Surrogate-model predictions

[estimated r2SCAN+rVV10] Cu(110) (Fm-3m) deposited on Hf5Si3(10-10) (P63/mcm): work of separation W_sep = 3.64 J m⁻²
[estimated r2SCAN+rVV10] Au(110) (Fm-3m) deposited on Li2CeP2(10-11) (P-3m1) (remark: this method failed a lab check: work of separation): work of separation W_sep = 1.67 J m⁻²
[estimated r2SCAN+rVV10] LaZn(100) (Pm-3m) deposited on TiB(001) (Pnma): work of separation W_sep = 3.1 J m⁻²
[estimated r2SCAN+rVV10] TaB2(10-12) (P6/mmm) deposited on CaBr2(010) (Pnnm) (remark: this method failed a lab check: work of separation): work of separation W_sep = 0.78 J m⁻²
[estimated r2SCAN+rVV10] Ti2AlN(0001) (P63/mmc) deposited on Fe3C(010) (Pnma): work of separation W_sep = 4.87 J m⁻²
[estimated r2SCAN+rVV10] Ru(10-10) (P63/mmc) deposited on YGa2(10-11) (P6/mmm): work of separation W_sep = 3.73 J m⁻²
[estimated r2SCAN+rVV10] Ta(100) (Im-3m) deposited on Cu2CdGeS4(110) (Pmn21) (remark: this method failed a lab check: work of separation): work of separation W_sep = 3.34 J m⁻²
[estimated r2SCAN+rVV10] YB2(10-11) (P6/mmm) deposited on ScPd3(111) (Pm-3m): work of separation W_sep = 3.06 J m⁻²
[estimated r2SCAN+rVV10] Cmcm NbB(111) on P4/mmm TaRu(110): work of separation W_sep = 5.19 J m⁻²
[estimated r2SCAN+rVV10] Bi2GeO5(110) (Cmc21) deposited on CaZrO3(100) (Pnma): work of separation W_sep = 1.62 J m⁻²
[estimated r2SCAN+rVV10] FeNi3(100) (Pm-3m) deposited on Na2Te(111) (Fm-3m) (remark: this method failed a lab check: work of separation): work of separation W_sep = 0.9 J m⁻²
[estimated r2SCAN+rVV10] Immm V3B4(001) on P4/nmm NaMgAs(101) (remark: this method failed a lab check: work of separation): work of separation W_sep = 1.54 J m⁻²
[estimated r2SCAN+rVV10] BaNb4O6(001) (P4/mmm) deposited on NdN(100) (Fm-3m) (remark: this method failed a lab check: work of separation): work of separation W_sep = 1.49 J m⁻²
[estimated r2SCAN+rVV10] ErMg(110) (Pm-3m) deposited on BaWO4(101) (I41/a) (remark: this method failed a lab check: work of separation): work of separation W_sep = 1 J m⁻²
[estimated r2SCAN+rVV10] SiO2(110) (I-42d) deposited on RuAl2(111) (Fddd): work of separation W_sep = 1.9 J m⁻²
[estimated r2SCAN+rVV10] ZnTiO3(0001) with a Ca(111) overlayer (remark: this method failed a lab check: a work of adhesion's change between two substrates): work of separation W_sep = 2.2 J m⁻²
[estimated r2SCAN+rVV10] LuMg(110) (Pm-3m) deposited on InGaAs2(100) (P-4m2) [zincblende (110)] (remark: this method failed a lab check: work of separation): work of separation W_sep = 2.04 J m⁻²
[estimated r2SCAN+rVV10] Ta3Al2C(100) (P4132) deposited on Ta2Se(001) (P4/nmm): work of separation W_sep = 1.36 J m⁻²
[estimated r2SCAN+rVV10] CaCd2P2(0001) (P-3m1) deposited on CaMg2Bi2(0001) (P-3m1): work of separation W_sep = 1.01 J m⁻²
[estimated r2SCAN+rVV10] I4/mmm HfH2(112) on I41md NbAs(001): work of separation W_sep = 2.96 J m⁻²
[estimated r2SCAN+rVV10] GaAs(111)A (F-43m) deposited on La4O4Se3(100) (Amm2): work of separation W_sep = 0.6 J m⁻²
[estimated r2SCAN+rVV10] Mg3NF3(100) (Pm-3m) deposited on KDyS2(10-14) (R-3m): work of separation W_sep = 1.06 J m⁻²
[estimated r2SCAN+rVV10] I4/mmm ZrAl3(001) on P4/mmm TaRu(101): work of separation W_sep = 3.83 J m⁻²
[estimated r2SCAN+rVV10] Pnnm Pd2B(110) on Pnnm PtGe2(010): work of separation W_sep = 2.02 J m⁻²